ML-HSE06 gives chlorine on the oxygen site (ClO) in Zn2SnO4 [Cmmm] (remark: further charges may be stable) a trap level Et − Ev (+1/0) of 2.45 eV.

ML-r2SCAN with HSE06 band edges gives a neodymium interstitial (Nd_i) in Nd6CuW2O13Cl5 [P-1] (remark: further charges may be stable; 4f levels left out) a trap level Et − Ev (+1/0) of 2.04 eV.

ML-HSE06 gives As on Al's site in Ga3AlAs4 [P-43m] (remark: further charges may be stable) a trap level Et − Ev (+1/0) of 1.02 eV.

ML-r2SCAN with HSE06 band edges predicts that a phosphorus interstitial (P_i) in InSm2P3 [Cc] (remark: further charges may be stable; 4f levels left out) has a trap level Et − Ev (+1/0) of 0.64 eV.

ML-r2SCAN with HSE06 band edges gives W on Nb's site in Nb2Pd3Se8 [Pbam] (remark: further charges may be stable) a trap level Et − Ev (+1/0) of 0.93 eV.

ML-r2SCAN+rVV10 with HSE06 band edges gives interstitial Cd in HgCd3Te4 [P-43m] (remark: further charges may be stable) a trap level Et − Ev (+1/0) of 1.10 eV.

ML-r2SCAN with HSE06 band edges gives Ce vacancy in CeHfTa2GeO11 [P21/m] (remark: further charges may be stable) a trap level Et − Ev (+1/0) of 1.18 eV.

ML-HSE06 predicts that F on O's site in AgPtO2 [P2/m] (remark: further charges may be stable) has a trap level Et − Ev (+1/0) of 1.44 eV.

ML-r2SCAN with HSE06 band edges predicts that a tungsten interstitial (W_i) in Zr2WO4(PO4)2 [Pbcn] (remark: further charges may be stable) has a trap level Et − Ev (+1/0) of 4.52 eV.

ML-DD-RSH-CAM gives aluminum on the manganese site (AlMn) in MnF3 [P42/mnm] (remark: further charges may be stable) a trap level Et − Ev (+1/0) of 2.36 eV.

ML-DD-RSH-CAM gives a carbon monovacancy (VC) in In12Ga8C10Se5S5 [P-3] (remark: further charges may be stable) a trap level Et − Ev (+1/0) of 0.82 eV.

ML-r2SCAN+rVV10 with HSE06 band edges gives an aluminum monovacancy (VAl) in CdAl2Te4 [R-3m] (remark: further charges may be stable) a trap level Et − Ev (+1/0) of 0.13 eV.

ML-HSE06 predicts that oxygen on the sulfur site (OS) in IrS2 [Pnma] (remark: further charges may be stable) has a trap level Et − Ev (+1/0) of 0.18 eV.

ML-HSE06 gives chlorine on the oxygen site (ClO) in Al4SiO8 [C2/m] (remark: further charges may be stable) a trap level Et − Ev (+1/0) of 5.52 eV.

ML-r2SCAN+rVV10 with HSE06 band edges gives a tellurium monovacancy (VTe) in CsNaTe [P4/nmm] (remark: further charges may be stable) a trap level Et − Ev (+1/0) of 2.14 eV.

ML-DD-RSH-CAM gives fluorine on the oxygen site (FO) in Ba4Nb2O9 [P63/m] (remark: further charges may be stable) a trap level Et − Ev (+1/0) of 5.16 eV.

ML-r2SCAN with HSE06 band edges gives Bi on Si's site in Ca3SiO [Pnma] (remark: further charges may be stable) a trap level Et − Ev (+1/0) of 0.62 eV.

ML-r2SCAN+rVV10 with HSE06 band edges predicts that thulium on the magnesium site (TmMg) in Mg2TeSe [I-42d] (remark: further charges may be stable; 4f levels left out) has a trap level Et − Ev (+1/0) of 2.85 eV.

ML-r2SCAN+rVV10 with HSE06 band edges gives a tellurium antisite on the mercury site (TeHg) in Mg9SiHg3Sb4Te19 [Pc] (remark: further charges may be stable) a trap level Et − Ev (+1/0) of 0.31 eV.

ML-r2SCAN with HSE06 band edges gives a fluorine monovacancy (VF) in Mo3HSF23 [I4mm] (remark: further charges may be stable) a trap level Et − Ev (+1/0) of 2.69 eV.

ML-r2SCAN with HSE06 band edges predicts that S on Cd's site in CdMg2S3 [Cc] (remark: further charges may be stable) has a trap level Et − Ev (+1/0) of 1.04 eV.

ML-r2SCAN with HSE06 band edges predicts that chlorine on the oxygen site (ClO) in SnGe3O8 [Immm] (remark: further charges may be stable) has a trap level Et − Ev (+1/0) of 3.24 eV.

ML-HSE06 gives iodine on the oxygen site (IO) in Mg2Ti3O8 [P63mc] (remark: further charges may be stable) a trap level Et − Ev (+1/0) of 3.77 eV.

ML-r2SCAN with HSE06 band edges predicts that boron on the oxygen site (BO) in GdSc15O24 [C2] (remark: further charges may be stable) has a trap level Et − Ev (+1/0) of 3.43 eV.